{"formula": "NiSrZr2O6", "sg": "P4/mmm, #123", "xc": "ML-DFT-r2SCAN", "in-plane electron effective mass m*ab [m_e]": 0.72}
{"formula": "TlCuHoO4", "sg": "I-4, #82", "xc": "ML-DFT-r2SCAN", "in-plane electron effective mass m*ab [m_e]": 0.44}
{"formula": "CaCuTi(PO4)3", "sg": "R3c, #161", "xc": "ML-DFT-r2SCAN", "in-plane electron effective mass m*ab [m_e]": 11.6}
{"formula": "Pu2Ge3As6Pb3", "sg": "R-3", "xc": "ML-DFT-r2SCAN", "in-plane electron effective mass m*ab [m_e]": 4.0}